Properties predicted by machine learning for known or invented materials.

[ML-DFT-r2SCAN] La2Rh3 intermetallic in Cmce, (010) face: E_vac − EF = 2.66 eV
[ML-DFT-r2SCAN] Y13C67 (yttrium carbide) in P6/mmm, (21-30) face: E_vac − EF = 3.14 eV
[ML-DFT-r2SCAN] V5W5Cr2 intermetallic in C2/m, (310) face: E_vac − EF = 4.61 eV
[ML-DFT-r2SCAN] CaCu3Al2 intermetallic in Cmcm, (130) face: E_vac − EF = 3.71 eV
[ML-DFT-r2SCAN] Co5AlS6 (cobalt aluminum sulfide) in P1, (100) face: E_vac − EF = 5.41 eV
[ML-r²SCAN+rVV10] Au7Pt2 intermetallic in P-31m, (11-22) face: E_vac − EF = 5.33 eV
[ML-r²SCAN+rVV10] Y12Al2GeN9(10-10) surface in P6_3/mmc: E_vac − EF = 2.72 eV
[ML-DFT-PBEsol] V6MnGa5 intermetallic in Cmmm, (311) face: E_vac − EF = 4.51 eV